Estimates for ideal, clean interfaces

When Im-3m Li(110) on P-31m Li2ZrF6(10-11) is calculated with ML-predicted r2SCAN+rVV10 (remark: this method failed a lab check: work of separation), the separation work is 0.69 J m⁻². When a film of AuSn (0001) on Nb5Ge3 (211) is calculated with ML-predicted r2SCAN+rVV10, the separation work is 2.87 J m⁻². We ran ML-predicted r2SCAN+rVV10 on a film of V2AlC (0001) on AlF3 (10-11) (remark: this method failed a lab check: work of separation) and found that its separation work is 1.53 J m⁻². When Zn (0001) deposited on Ni2Si (100) is calculated with ML-predicted r2SCAN+rVV10 (remark: this method has passed no lab check, and failed one on pairs that react), the ideal work of separation (W_sep) is 2.59 J m⁻². When Os (0001) deposited on Ti2N (111) is calculated with ML-predicted r2SCAN+rVV10 (remark: this method has passed no lab check, and failed one on pairs that react), the ideal work of separation (W_sep) is 4.16 J m⁻². When a film of CdSiAs2 (110) on KN3 (112) is calculated with ML-predicted r2SCAN+rVV10, the separation work is 0.36 J m⁻². We ran ML-predicted r2SCAN+rVV10 on a film of Ti3B4 (001) on AuSn (10-11) and found that its separation work is 3.04 J m⁻². When a film of TbHg (100) on Nb21S8 (110) is calculated with ML-predicted r2SCAN+rVV10, the separation work is 3.12 J m⁻². We ran ML-predicted r2SCAN+rVV10 on Pm-3m PdCu3(100) on Pnma IrGe(001) and found that its separation work is 2.93 J m⁻². We ran ML-predicted r2SCAN+rVV10 on a film of Nb3Al2C (100) on TaB2 (10-12) and found that its separation work is 4.03 J m⁻². We ran ML-predicted r2SCAN+rVV10 on Ni (111) deposited on YTaO4 (−111) (remark: this method failed a lab check: a work of adhesion's change between two substrates) and found that its ideal work of separation (W_sep) is 1.29 J m⁻². When a film of Ni3N (0001) on CuAu (110) is calculated with ML-predicted r2SCAN+rVV10, the separation work is 3.61 J m⁻².